Machine-learning estimates, not calculations

| compound | symmetry | case | theory | remark | result |
|---|---|---|---|---|---|
| monoclinic ZrO2 | P21/c | Y on Zr's site next to interstitial O | estimated HSE06 | shallow levels aren't counted | E$_{c}$ − ε(+2/+1) 4.78 eV |
| zinc blende gallium(III) antimonide | - | Al-on-Ga substitution adjacent to a F-on-Sb substitution | surrogate HSE06 | - | pairing energy for p-type limit, E$_{F}$ = E$_{v}$ (positive means attraction) 0.37 eV |
| 4H-carborundum | - | Sb-on-C substitution adjacent to a Se-on-Si substitution | ML-HSE06 | - | pairing energy for $\mathrm{Sb_{C}}^{•}$ + $\mathrm{Se_{Si}}^{×}$ + e⁻ -> ($\mathrm{Sb_{C}}$-$\mathrm{Se_{Si}}$)$^{×}$ (positive means attraction) 0.87 eV |
| 2H-molybdenum(IV) sulfide | - | C-on-Mo substitution adjacent to a Fe interstitial defect | ML-estimated HSE06 | - | pairing energy for p-type limit, E$_{F}$ = E$_{v}$ (positive means attraction) 1.32 eV |
| ZB indium monophosphide | - | C-on-P substitution adjacent to a P self-interstitial | estimated HSE06 | - | pairing energy for neutral pair from neutral constituents (positive means attraction) 2.12 eV |
| monoclinic gallia | - | Cd-on-Ga substitution adjacent to a Cl-on-O substitution | ML-estimated HSE06 | - | pairing energy for neutral pair from neutral constituents (positive means attraction) 3.97 eV |
| cuprite (dicopper oxide) | - | Al-on-Cu substitution adjacent to a Ni interstitial defect | ML-predicted HSE06 | - | pairing energy for neutral pair from neutral constituents (positive means attraction) 0.15 eV |
| alpha-aluminium oxide | - | Be-on-Al substitution adjacent to a Hf-on-Al substitution | ML-predicted HSE06 | - | pairing energy for $\mathrm{Be_{Al}}$′ + $\mathrm{Hf_{Al}}$′ -> ($\mathrm{Be_{Al}}$-$\mathrm{Hf_{Al}}$)′′ (positive means attraction) 0.08 eV |